At the ML-DD-RSH-CAM level, the fluorine vacancy in RbBiClF<sub>3</sub> [P-1, no. 2] (remark: further charges may be stable) shows a (-/0) thermodynamic transition level above the valence band edge of 5.50 eV.
According to ML-DD-RSH-CAM, an interstitial hydrogen atom in CuScO<sub>2</sub> (copper scandium oxide) [P6<sub>3</sub>/mmc, no. 194] (remark: further charges may be stable) has a (-/0) thermodynamic transition level above the valence band edge of 2.78 eV.
At the ML-r2SCAN+rVV10 with HSE06 band edges level, a magnesium-on-indium substitution in ordered In<sub>0.5</sub>Al<sub>0.5</sub>Sb [I-42d, no. 122] (remark: further charges may be stable) shows a (-/0) thermodynamic transition level above the valence band edge of 0.02 eV.
According to ML-DD-RSH-CAM, a bismuth-on-lanthanum substitution in La<sub>2</sub>Si<sub>2</sub>O<sub>7</sub> [C2/m, no. 12] (remark: further charges may be stable) has a (-/0) thermodynamic transition level above the valence band edge of 6.29 eV.
At the ML-HSE06 level, a nitrogen-on-oxygen substitution in lithium niobite (LiNbO<sub>2</sub>) (remark: further charges may be stable) shows a (-/0) thermodynamic transition level above the valence band edge of 0.11 eV.
At the ML-r2SCAN with HSE06 band edges level, C on U's site in Cs2U3RuO12 [R-3m] (remark: further charges may be stable) shows a (-/0) thermodynamic transition level above the valence band edge of 1.10 eV.
According to ML-HSE06, O on F's site in C8H4F3N [P21/c] (remark: further charges may be stable) has a (-/0) thermodynamic transition level above the valence band edge of 1.91 eV.
At the ML-HSE06 level, the sulfur vacancy in La<sub>2</sub>SeSF<sub>2</sub> [P4mm, no. 99] (remark: further charges may be stable) shows a (-/0) thermodynamic transition level above the valence band edge of 2.52 eV.
According to ML-HSE06, a cobalt-on-gallium substitution in ordered Ga<sub>0.75</sub>Al<sub>0.25</sub>P [P-43m, no. 215] (remark: further charges may be stable) has a (-/0) thermodynamic transition level above the valence band edge of 0.21 eV.
At the ML-DD-RSH-CAM level, a magnesium-on-actinium substitution in Ac<sub>2</sub>Zr<sub>2</sub>O<sub>7</sub> (actinium zirconium oxide) [Fd-3m, no. 227] (remark: further charges may be stable) shows a (-/0) thermodynamic transition level above the valence band edge of 1.71 eV.
At the ML-r2SCAN with HSE06 band edges level, a bismuth-on-cesium antisite defect in CsGeBi [C222<sub>1</sub>, no. 20] (remark: further charges may be stable) shows a (-/0) thermodynamic transition level above the valence band edge of 1.17 eV.
According to ML-HSE06, a zirconium-on-praseodymium substitution in PrHo<sub>2</sub>O<sub>3</sub>F<sub>3</sub> [P4/nmm, no. 129] (remark: further charges may be stable; 4f levels left out) has a (-/0) thermodynamic transition level above the valence band edge of 5.53 eV.
According to ML-r2SCAN with HSE06 band edges, a hafnium-on-gallium antisite defect in Ca<sub>2</sub>Ga<sub>2</sub>Hf<sub>2</sub>O<sub>9</sub> (calcium gallium hafnium oxide) [Pbcn, no. 60] (remark: further charges may be stable) has a (-/0) thermodynamic transition level above the valence band edge of 5.35 eV.
At the ML-r2SCAN with HSE06 band edges level, a germanium-on-copper antisite defect in CaCu<sub>6</sub>Ge<sub>2</sub>O<sub>8</sub> [Pbcm, no. 57] (remark: further charges may be stable) shows a (-/0) thermodynamic transition level above the valence band edge of 1.75 eV.
According to ML-r2SCAN with HSE06 band edges, a magnesium-on-zirconium substitution in polar orthorhombic ZrO<sub>2</sub> (remark: further charges may be stable) has a (-/0) thermodynamic transition level above the valence band edge of 1.04 eV.
According to ML-r2SCAN+rVV10 with HSE06 band edges, a lithium-on-cadmium substitution in Cd<sub>2</sub>SnSiAs<sub>4</sub> [I-4, no. 82] (remark: further charges may be stable) has a (-/0) thermodynamic transition level above the valence band edge of 0.02 eV.
According to ML-HSE06, Nb on Ag's site in Rb2AgNbS4 [Fddd] (remark: further charges may be stable) has a (-/0) thermodynamic transition level above the valence band edge of 3.02 eV.
At the ML-HSE06 level, a nitrogen-on-oxygen substitution in InGaO<sub>3</sub> (indium gallium oxide) [P6<sub>3</sub>/mmc, no. 194] (remark: further charges may be stable) shows a (-/0) thermodynamic transition level above the valence band edge of 2.26 eV.
At the ML-PBE0 level, a magnesium-on-scandium substitution in ScAlWO<sub>6</sub> (scandium aluminum tungsten oxide) [P-31c, no. 163] (remark: further charges may be stable) shows a (-/0) thermodynamic transition level above the valence band edge of 1.11 eV.
At the ML-r2SCAN with HSE06 band edges level, a nickel-on-magnesium substitution in MgAl<sub>2</sub>O<sub>4</sub> (magnesium aluminum oxide) [Fd-3m, no. 227] (remark: further charges may be stable) shows a (-/0) thermodynamic transition level above the valence band edge of 5.92 eV.
At the ML-DD-RSH-CAM level, a gallium-on-tin substitution in SnF<sub>4</sub> (tin fluoride) [I4/mmm, no. 139] (remark: further charges may be stable) shows a (-/0) thermodynamic transition level above the valence band edge of 4.24 eV.
According to ML-r2SCAN+rVV10 with HSE06 band edges, a lithium-on-zinc substitution in Zn<sub>3</sub>BeTe<sub>4</sub> (zinc beryllium telluride) [I-42m, no. 121] (remark: further charges may be stable) has a (-/0) thermodynamic transition level above the valence band edge of 0.06 eV.
At the ML-r2SCAN with HSE06 band edges level, Li on Ca's site in CaH2P2O7 [C2/c] (remark: further charges may be stable) shows a (-/0) thermodynamic transition level above the valence band edge of 2.46 eV.
At the ML-HSE06 level, the tellurium vacancy in Mg<sub>3</sub>Te<sub>2</sub>S [Cc, no. 9] (remark: further charges may be stable) shows a (-/0) thermodynamic transition level above the valence band edge of 3.04 eV.
At the ML-HSE06 level, a nitrogen-on-selenium substitution in Al<sub>2</sub>GeSe [I-42d, no. 122] (remark: further charges may be stable) shows a (-/0) thermodynamic transition level above the valence band edge of 0.03 eV.
At the ML-r2SCAN with HSE06 band edges level, a silicon-on-arsenic substitution in ZnGa<sub>4</sub>As<sub>4</sub>S [R3m, no. 160] (remark: further charges may be stable) shows a (-/0) thermodynamic transition level above the valence band edge of 0.03 eV.
According to ML-HSE06, a carbon-on-nitrogen substitution in Na<sub>8</sub>N<sub>2</sub>Se [I4<sub>1</sub>md, no. 109] (remark: further charges may be stable) has a (-/0) thermodynamic transition level above the valence band edge of 1.77 eV.
According to ML-DD-RSH-CAM, an antimony-on-selenium antisite defect in ScSbSe<sub>3</sub> [P2<sub>1</sub>/m, no. 11] (remark: further charges may be stable) has a (-/0) thermodynamic transition level above the valence band edge of 0.13 eV.
According to ML-HSE06, the hydrogen vacancy in Ba(TeO<sub>3</sub>)<sub>2</sub>·H<sub>2</sub>O [C2/c, no. 15] (remark: further charges may be stable) has a (-/0) thermodynamic transition level above the valence band edge of 1.60 eV.
According to ML-HSE06, a nitrogen-on-oxygen substitution in ordered Mg<sub>0.125</sub>Zn<sub>0.875</sub>O [Cm, no. 8] (remark: further charges may be stable) has a (-/0) thermodynamic transition level above the valence band edge of 1.52 eV.
According to ML-r2SCAN with HSE06 band edges, a carbon-on-oxygen substitution in Na<sub>2</sub>HgO<sub>2</sub> (sodium mercury oxide) [I4/mmm, no. 139] (remark: further charges may be stable) has a (-/0) thermodynamic transition level above the valence band edge of 2.81 eV.